Surrogate-model predictions

germanium, F on Ge's site next to O on Ge's site / ML-HSE06 / binding energy (positive if they attract) (F_Ge(+1) + O_Ge(0) → F_Ge–O_Ge(+1)): 2.73 eV
4H-SiC (P63mc), vanadium (V, which isn't a vacancy) on Si's site next to interstitial Mn / ML-predicted HSE06 / binding energy of the complex ((vanadium$_\text{Si}$-Mn$_\text{i}$)[+3] from vanadium$_\text{Si}$[+1] + Mn$_\text{i}$[+2], positive means attraction): 0.18 eV
HfO2 (Pca21), Ca replacing a Hf atom paired with N at an O site / ML-HSE06 / complex binding energy, Ca_Hf(-1) + N_O(+3) → Ca_Hf–N_O(+2): 2.27 eV
bulk 2H-MoS2, Ba substituting for Mo next to substitutional Sb on the Mo sublattice / surrogate HSE06 / binding energy in the neutral charge state: 0.65 eV
zinc-blende SiGe (F-43m), complex of substitutional silver on the germanium sublattice and a Si_i interstitial, an ordered alloy / estimated HSE06 / fixed-charge binding energy (q = +1): 2.28 eV
α-GaN, first-neighbour pair formed by the O-on-N substitution and an interstitial Na atom / ML-HSE06 / binding energy for O_N(+1) + Na_i(+1) + 2 e⁻ → O_N–Na_i(0): -0.22 eV
α-quartz SiO2, C occupying one Si site adjacent to the N_i defect / surrogate HSE06 / charge-neutral pair binding energy: 1.27 eV
InGaZnO4 (P2/m), oxygen vacancy next to an extra, interstitial iron atom, an ordered alloy / ML-predicted HSE06 / fixed-charge binding energy (q = 0): 0.67 eV
wurtzite ZnO, sodium substituting for zinc paired with a Si_O substitution / ML-HSE06 / binding energy of the +5 complex: 4.61 eV
h-BN (P63/mmc), complex of one Be atom in an interstitial position and the Cl_i defect at nearest-neighbour separation / ML-estimated HSE06 / fixed-charge binding energy for Be_i(+2) + Cl_i(+1) → Be_i–Cl_i(+3): -1.42 eV
HfZrO4 (Pc), substitutional Be on the Zr site and the La-on-Zr substitution side by side, an ordered alloy / ML-HSE06 / complex binding energy for total charge 0: 1.53 eV
quartz-type GeO2, N_O-Cr_i pair / ML-estimated HSE06 / binding energy (positive if they attract) (Fermi level at the conduction band's bottom): 0.81 eV
hexagonal La2O3, complex of Nb substituting for La and substitutional Sc on the La sublattice / ML-predicted HSE06 / binding energy for all-neutral constituents: 0.21 eV
zinc-blende GaSb, 1NN complex of the Zn-on-Ga substitution with substitutional S on the Sb site / estimated HSE06 / Fermi-level-dependent binding energy at the conduction band's bottom: 0.51 eV
rutile SnO2, Sc at a Sn site paired with a Zn atom occupying a Sn site / ML-predicted HSE06 / association energy for Sc_Sn(-1) + Zn_Sn(-1) → Sc_Sn–Zn_Sn(-2): 0.22 eV
HfSiO4 (I41/amd), B_Hf-Be_i complex / surrogate HSE06 / charge-conserving binding energy for B_Hf(-1) + Be_i(0) → B_Hf–Be_i(-1): 2.55 eV
monoclinic ZrO2, In at a site normally held by Zr as a nearest neighbour of Ge substituting for Zr / estimated HSE06 / complex binding energy with E_F at the host's own trapped hole's level: 0.27 eV
wurtzite AlN, Ta_Al substitutional defect paired with Nb on the Al sublattice at nearest-neighbour distance / ML-predicted HSE06 / association energy for Nb_Al(+1) + Ta_Al(+2) → Nb_Al–Ta_Al(+3): -0.74 eV
zinc-blende GaAs (F-43m), nearest-neighbor pair of a Mn_i interstitial and O on the As site / ML-predicted HSE06 / binding energy evaluated at mid-gap: 0.72 eV
Si-I, complex of a carbon interstitial and interstitial manganese / ML-estimated HSE06 / binding energy (positive if they attract) (C_i(0) + Mn_i(0) → C_i–Mn_i(0)): 2.25 eV
β-Ga2O3 (C2/m), Zr substituting for Ga directly beside Zr occupying one Ga site / ML-HSE06 / binding energy when E_F lies at the host's own trapped hole's level: -0.31 eV
α-Al2O3, Sn substituting for Al next to a single C atom replacing Al / surrogate HSE06 / fixed-charge binding energy for C_Al(-1) + Sn_Al(+1) → C_Al–Sn_Al(0): 1.34 eV
zinc-blende ZnTe, Mg on Zn's site next to interstitial Cr / estimated HSE06 / complex binding energy, Mg_Zn(0) + Cr_i(+2) → Mg_Zn–Cr_i(+2): 0.14 eV